Machine-learning estimates, not calculations

orthorhombic LiC(011)/cubic NaBr(100) by ML-estimated r²SCAN+rVV10 -> work of interfacial separation 0.28 J/m²
monoclinic Ni3Sn4(20-1)/trigonal BaMg2Sb2(0001) by ML-estimated r²SCAN+rVV10 (remark: this method failed a lab check: work of separation) -> work of interfacial separation 1.25 J/m²
TaN(11-20) (P-62m)/cubic TiRu(110) by ML-estimated r²SCAN+rVV10 -> work of interfacial separation 3.9 J/m²
tetragonal Nb5Te4(100)/cubic MgSe2(110) by ML-estimated r²SCAN+rVV10 (remark: this method failed a lab check: work of separation) -> work of interfacial separation 0.53 J/m²
hexagonal Mo2GaC(0001)/tetragonal YSi2(101) by ML-estimated r²SCAN+rVV10 -> work of interfacial separation 3.94 J/m²
half-Heusler YNiSb(100)/trigonal PtS2(0001) by ML-estimated r²SCAN+rVV10 -> work of interfacial separation 1.27 J/m²
Cmcm SrSn(001) on I4/mmm Pt2Si(100) by ML-estimated r²SCAN+rVV10 -> work of interfacial separation 2.06 J/m²
cubic LaSn3(110)/B2 ErMg(100) by ML-estimated r²SCAN+rVV10 -> work of interfacial separation 2.39 J/m²